Machine-learning estimates, not calculations

{"compound": "GeO2", "space_group": "P3121", "system": "Te migration by the interstitial mechanism, α-quartz, charge 0", "method": "surrogate DFT (r2SCAN)", "migration barrier [eV]": 0.81}
{"compound": "GaSb", "system": "V_Ga-mediated Y_Ga diffusion, triply positive", "method": "ML-DFT (r2SCAN)", "migration barrier [eV]": 1.92}
{"compound": "hexagonal La2O3", "system": "C at the O position next to C at the O position", "method": "surrogate hybrid DFT (HSE06)", "Eb (neutral defects, positive if bound) [eV]": 3.75}
{"compound": "m-HfO2", "system": "Al at the Hf position next to Co in an interstitial position", "method": "estimated hybrid DFT (HSE06)", "Eb (Fermi level at the conduction band minimum, positive if bound) [eV]": 0.45}
{"compound": "wurtzite AlN", "space_group": "P63mc", "system": "As on N's site next to Nb on Al's site", "method": "surrogate hybrid DFT (HSE06)", "Eb (neutral defects, positive if bound) [eV]": 0.72}
{"compound": "InP", "system": "Nb at the In position next to H in an interstitial position", "method": "ML-estimated hybrid DFT (HSE06)", "Eb (Nb_In⁰ + H_i⁺¹ -> (Nb_In–H_i)⁺¹, positive if bound) [eV]": 0.71}
{"compound": "InGaZnO4", "space_group": "P2/m", "system": "Sn on In's site next to Y on In's site, an ordered alloy", "method": "surrogate hybrid DFT (HSE06)", "Eb (Sn_In⁺¹ + Y_In⁰ -> (Sn_In–Y_In)⁺¹, positive if bound) [eV]": 0.04}
{"compound": "CaF2", "space_group": "Fm-3m", "system": "Al at the Ca position next to Si at the Ca position", "method": "ML-estimated hybrid DFT (HSE06)", "Eb (Fermi level in the middle of the gap, positive if bound) [eV]": 0.07}
{"compound": "N2OSi2", "space_group": "Cmc2_1", "system": "Cl at the N position next to F at the O position", "method": "ML-hybrid DFT (HSE06)", "Eb (neutral defects, positive if bound) [eV]": 1.67}
{"compound": "Al2O3", "space_group": "C2/m", "system": "C diffusing interstitially, θ-phase, doubly positive", "method": "ML-predicted hybrid DFT (HSE06)", "migration barrier [eV]": 1.39}
{"compound": "ordered Hf0.5Zr0.5O2", "space_group": "Pc", "system": "Na at the Hf position next to Y at the Zr position, ordered arrangement of the alloy atoms", "method": "ML-hybrid DFT (HSE06)", "Eb (Na_Hf⁻¹ + Y_Zr⁻¹ -> (Na_Hf–Y_Zr)⁻², positive if bound) [eV]": 0.11}
{"compound": "molybdenite (MoS2)", "space_group": "P6_3/mmc", "system": "Cl at the S position next to F in an interstitial position", "method": "ML-predicted hybrid DFT (HSE06)", "remark": "shallow levels aren't counted", "(0/-1) charge transition level above the VBM [eV]": 1.36}
{"compound": "4H-CSi", "system": "S at the Si position next to Mn in an interstitial position", "method": "ML-estimated hybrid DFT (HSE06)", "remark": "shallow levels aren't counted", "(+1/0) charge transition level below the CBM [eV]": 0.79}
{"compound": "2H-S2W", "space_group": "P6_3/mmc", "system": "Ge at the W position next to Hf at the W position", "method": "ML-estimated hybrid DFT (HSE06)", "Eb (neutral defects, positive if bound) [eV]": 0.15}
{"compound": "Si", "system": "substitutional Bi impurity next to a substitutional I impurity", "method": "ML-estimated hybrid DFT (HSE06)", "Eb (Bi_Si⁺¹ + I_Si⁺¹ -> (Bi_Si–I_Si)⁺², positive if bound) [eV]": 0.28}
{"compound": "CdTe", "system": "Sn diffusing interstitially, singly positive", "method": "ML-DFT (r2SCAN)", "migration barrier [eV]": 0.73}